# ML estimates for real and hypothetical materials (not calculations)

We ran ML-r2SCAN on Y16Al15VO48 (P-1) (at 300 K) and found that its phonon thermal conductivity of the isotopically pure crystal is 8 W m⁻¹ K⁻¹.
We ran ML-LDA on AlVRh (Amm2) and found that its heat of formation is -0.6 eV per atom.
When TiN(001) on SrO(001) (rock salt structure) is calculated with ML-r²SCAN+rVV10 with HSE06 band edges, the φBn is 1.4 eV.
When Mn4ThGe8 (I4/mmm) is calculated with ML-r²SCAN, from the Fermi surface, the average plasma frequency is 2.6 eV.